trilithium diindium tris(phosphate) [C2/c, No. 15] by ML-r2SCAN -> electron effective mass m* 0.54 m0
RbKH2Cl4 [I422] by ML-r2SCAN -> electron effective mass m* 0.43 m0
LuSO4 [I4122] by ML-r2SCAN+U -> electron effective mass m* 1.61 m0
Cs$_{2}$I$_{5}$Ti [Pnma, No. 62] by ML-r2SCAN+U -> electron effective mass m* 9.7 m0
LiCdSeCl [Cm] by ML-r2SCAN+rVV10 -> electron effective mass m* 0.31 m0
CsHg(OPtN)3 [Pnma] by ML-r2SCAN -> electron effective mass m* 1.29 m0
AlBIn$_{4}$K$_{3}$O$_{12}$Rb$_{3}$ [C2/m, No. 12] by ML-r2SCAN -> electron effective mass m* 0.43 m0
AgBiMo$_{2}$O$_{8}$ [C2, No. 5] by ML-r2SCAN -> electron effective mass m* 2.08 m0
Cl$_{4}$HgTl$_{2}$ [Pca2$_{1}$, No. 29] by ML-r2SCAN+rVV10 -> electron effective mass m* 1.00 m0
Ba$_{3}$NaS$_{4}$SiSr [I$\bar{4}$, No. 82] by ML-r2SCAN -> electron effective mass m* 0.75 m0
Sr3WO6 [R-3] by ML-r2SCAN+rVV10 -> electron effective mass m* 1.60 m0
Br$_{7}$Na$_{3}$Sn [Cm, No. 8] by ML-r2SCAN+rVV10 -> electron effective mass m* 0.78 m0
ordered Ra$_{2}$Ge$_{0.5}$Si$_{0.5}$Se$_{4}$ [Pmc2$_{1}$, No. 26] by ML-r2SCAN+rVV10 -> electron effective mass m* 0.71 m0
C8H18BBr2NO2 [P-1] by ML-r2SCAN+rVV10 -> electron effective mass m* 4.0 m0
O$_{24}$Pd$_{5}$Sr$_{15}$ [R32, No. 155] by ML-r2SCAN -> electron effective mass m* 8.6 m0
KH4B5C2O8 [Pma2] by ML-r2SCAN -> electron effective mass m* 2.57 m0
Cu$_{2}$La$_{18}$MgO$_{48}$S$_{2}$Se$_{4}$ [P$\bar{1}$, No. 2] by ML-r2SCAN -> electron effective mass m* 14.2 m0
Cs3Cd2GeBr9 [P-3m1] by ML-r2SCAN+rVV10 -> electron effective mass m* 0.250 m0
MoO$_{10}$TiV$_{2}$ [P2$_{1}$, No. 4] by ML-r2SCAN+rVV10 -> electron effective mass m* 1.35 m0
Fr$_{2}$O$_{5}$TiTl$_{4}$ [I4/m, No. 87] by ML-r2SCAN+U -> electron effective mass m* 0.63 m0
FeIn$_{2}$NbO$_{7}$ [R32, No. 155] by ML-r2SCAN+U -> electron effective mass m* 3.2 m0
ordered AgGe$_{0.5}$Si$_{0.5}$Te$_{2}$ [Fmm2, No. 42] by ML-r2SCAN+rVV10 -> electron effective mass m* 0.239 m0
HoLi$_{2}$Te$_{4}$Y [Cmmm, No. 65] by ML-r2SCAN+rVV10 -> electron effective mass m* 0.40 m0
LaCo2O4 [P2/m] by ML-r2SCAN+U -> electron effective mass m* 2.38 m0
ordered Ge$_{0.5}$Si$_{3.5}$As$_{3}$ [R$\bar{3}$, No. 148] by ML-r2SCAN -> electron effective mass m* 0.44 m0
hafnium germanate [Cmmm, No. 65] by ML-r2SCAN -> electron effective mass m* 0.37 m0
C$_{16}$H$_{16}$O$_{14}$U [P$\bar{1}$, No. 2] by ML-r2SCAN+rVV10 -> electron effective mass m* 34 m0
O$_{12}$P$_{3}$RbSn$_{2}$ [R$\bar{3}$c, No. 167] by ML-r2SCAN -> electron effective mass m* 0.47 m0
F$_{10}$K$_{2}$ScTa [C2/c, No. 15] by ML-r2SCAN -> electron effective mass m* 28 m0
Zn3PI2Br [Pm] by ML-r2SCAN+rVV10 -> electron effective mass m* 0.230 m0
CsO$_{18}$Sb$_{2}$V$_{5}$ [P$\bar{1}$, No. 2] by ML-r2SCAN -> electron effective mass m* 3.6 m0
I$_{4}$OS$_{4}$V [P$\bar{1}$, No. 2] by ML-r2SCAN+rVV10 -> electron effective mass m* 5.7 m0